Neural-network predictions for known or invented materials:

| Crystal | Space group | System | Theory | Remark | Result |
|---|---|---|---|---|---|
| Fe$_2$TeO$_6$ | P4$_2$/mnm | neutral O vacancy defect, μ_O at the O-rich limit | ML-r2SCAN+U | - | formation energy 2.71 eV |
| single-layer antimonene/titanium diselenide interface | - | - | ML-r2SCAN+rVV10 | - | unrelaxed work of separation 0.26 J/m² |
| zinc gallium mercury selenide Zn$_4$Ga$_2$Hg$_2$Se$_9$ | P$\bar{3}$ | - | ML-r2SCANh | - | predicted band gap 1.67 eV |
| zinc indium oxide Zn$_2$InO$_4$ | Fd$\bar{3}$m | interstitial O (O$_\text{i}$) diffusion, path: the easiest | ML-r2SCAN on a learned potential's paths | - | migration barrier 0.92 eV |
| a-Ge–Sb–Te–S (5 at.% Ge, 21 at.% Sb, 52 at.% Te and 22 at.% S) | - | - | ML-r2SCAN+rVV10 | a learned potential made the glass | Young's modulus 20.1 GPa |
| calcium fluoride (110) [Fm$\bar{3}$m]/HfPdSn (110) [F$\bar{4}$3m] interface | - | - | ML-r2SCAN+rVV10 with HSE06 band edges | - | valence offset (film less substrate) -6.56 eV |
| magnesium titanium oxide MgTi$_2$O$_5$ | Cmcm | S replacing O, under the most favorable growth conditions for the defect | ML-r2SCAN with HSE06 band edges | further charges may be stable | formation energy with Fermi level in mid gap 1.18 eV |
| amorphous hafnium tin lanthanum oxide (Sn/(Hf+Sn+La) = 0.33, La/(Hf+Sn+La) = 0.2) | - | - | ML-r2SCAN+rVV10 | a learned potential made the glass | formation energy -3.08 eV/atom |
| single-layer gallium(II) sulfide/AuIn$_2$ (111) interface | - | - | ML-r2SCAN+rVV10 with HSE06 band edges | this method failed a lab check | electron barrier 0.60 eV |
| largely disordered CrZr on a-HfO$_2$ | - | - | ML-r2SCAN | a learned potential made the glass | unrelaxed work of separation 3.95 J/m² |
| Sc-Ni-Zn compound ScNiZn | Cmcm | (1 0 0) face | ML-RPBE | - | adsorption energy of N by RPBE -1.18 eV |
| Y-Co-Cu-Pd compound Y$_2$CoCu$_7$Pd$_{10}$ | F$\bar{4}$3m | - | ML-r2SCAN | - | phonon-limited resistivity at 300 K 16.4 μΩ cm |